Estimated by a model fitted to DFT

[surrogate r2SCAN+rVV10] β-Mn-type Mo3Al2C(100) on a bcc Mo(100) substrate: W_sep = 5.93 J/m²